# Neural-network predictions for known or invented materials (not first-principles results)

Compound	Space group	Functional	Remark	Result
orthorhombic LaMgFeO5	Pca21, orthorhombic	ML-r²SCAN, with HSE06's ε∞	-	ε(0) 17.6
Lu3Al on top of amorphous ZrO2, with 2 interfacial O atoms per nm²	-	ML-r²SCAN	a learned potential made the glass	W_sep (unrelaxed) 4.84 J m-2
Pm-3m ScPt3(110) on Cmc21 Sr2Nb2O7(010)	-	ML-r²SCAN+rVV10 with HSE06 band edges	this method failed a lab check	φ_Bn 0.03 eV
monoclinic K6Rb9Re5O25	C2/m, monoclinic	ML-HSE06	-	high-frequency dielectric constant ε_∞ 2.76